Calculated results with some random noise added

| Crystal | Symmetry | Case | Theory | Remark | Result |
|---|---|---|---|---|---|
| 4H-SiC | P63mc | Ga on Si's site next to vanadium (V, which isn't a vacancy) on Si's site | approximate DFT-HSE06 | - | binding energy (positive if they attract) (Fermi level at the valence band's top) 0.08 eV |
| diamond cubic Si | Fd-3m | Ge on Si's site next to interstitial Fe | approximate DFT-HSE06 | - | binding energy (positive if they attract) (Ge_Si(0) + Fe_i(+1) → Ge_Si–Fe_i(+1)) -0.18 eV |
| 2H-MoS2 | P63/mmc | Mo vacancy | approximate DFT-HSE06 | - | transition level above valence band (-1/-2) 0.59 eV |
| β-Si3N4 | P63/m | B_Si–Si_N | approximate DFT-HSE06 | B_Si–Si_N can rearrange into a lower defect | binding energy (positive if they attract) (B_Si(0) + Si_N(+2) → B_Si–Si_N(+2)) 3.98 eV |
| zinc-blende GaSb | F-43m | Si on Sb's site next to interstitial H | approximate DFT-HSE06 | - | binding energy (positive if they attract) (between neutral defects) 1.37 eV |
| hexagonal GaN | - | Mn_Ga–Vac_Ga | approximate DFT-HSE06 | - | binding energy (positive if they attract) (Mn_Ga(+1) + v_Ga(0) → Mn_Ga–v_Ga(+1)) 1.37 eV |
| bixbyite In2O3 | Ia-3 | Zn_In–F_i | approximate DFT-HSE06 | Zn_In–F_i can rearrange into a lower defect; F_i can rearrange into a lower defect | binding energy (positive if they attract) (Zn_In(-1) + F_i(-1) → Zn_In–F_i(-2)) -0.26 eV |
| tetragonal ordered In0.5Ga0.5As | P-4m2 | interstitial silver (Ag_i) diffusion, ordered zinc-blende, 1+ charge state | approximate DFT-r2SCAN | - | migration barrier (in all three dimensions) 0.32 eV |
| diamond-cubic Ge | - | Bi_Ge–Vac_Ge | approximate DFT-HSE06 | - | binding energy (positive if they attract) (between neutral defects) 2.74 eV |
| α-CaF2 | - | Na_Ca–Vac_Ca | approximate DFT-HSE06 | the host may rearrange around Na_Ca–v_Ca(0); the host may rearrange around v_Ca(+1); a lower state of v_Ca(+1) may be missing | binding energy (positive if they attract) (Fermi level at the host's own trapped hole's level) 0.36 eV |
| tetragonal ZrO2 | P42/nmc | interstitial hydrogen (H_i) diffusion, tetragonal, 1- charge state | approximate DFT-HSE06 | - | migration barrier (in all three dimensions) 1.04 eV |
| cubic Al | Fm-3m | interstitial helium (He_i) diffusion, fcc | approximate DFT-r2SCAN | - | migration barrier (in all three dimensions) 0.03 eV |